Surrogate-model predictions

Compound  Functional  Remark  Work of separation [J/m²]
hexagonal Ti3Se4 (10-10) deposited on tetragonal Nb3Si2 (100)  ML-estimated r2SCAN+rVV10  -  2.57
P63/mmc Tm(10-10) on Fd-3m TiW(100) [bcc (100)]  ML-estimated r2SCAN+rVV10  -  3.02
hexagonal Ta2AlC (0001) deposited on monoclinic Pt6Si5 (001)  ML-estimated r2SCAN+rVV10  -  4.78
AuCu3-type TmIn3 (111) deposited on tetragonal Ni2B (110)  ML-estimated r2SCAN+rVV10  -  3.31
La (111) on a Ti-terminated tetragonal perovskite-type PbTiO3 (100) substrate  ML-estimated r2SCAN+rVV10  this method failed a lab check: a work of adhesion's change between two substrates  2.4
Cmcm ZrSi2(021) on Pnma BiF3(101)  ML-estimated r2SCAN+rVV10  this method failed a lab check: work of separation  0.7
tetragonal Cr5B3 (001) deposited on scheelite CaWO4 (001)  ML-estimated r2SCAN+rVV10  this method failed a lab check: work of separation  2.37
Ga (010) on a rutile-type IrO2 (100) substrate  ML-estimated r2SCAN+rVV10  this method has passed no lab check, and failed one on pairs that react  3.31
hexagonal BaAgSb (10-12) deposited on orthorhombic TlF3 (010)  ML-estimated r2SCAN+rVV10  -  2.69
rhombohedral InBO3 (10-14) deposited on tetragonal PtS (112)  ML-estimated r2SCAN+rVV10  -  1.63
Pnma TiB(001) on Fm-3m Au(111)  ML-estimated r2SCAN+rVV10  -  3.41
P63/mmc BaAgP(0001) on R-3m Tl2O(0001)  ML-estimated r2SCAN+rVV10  -  0.49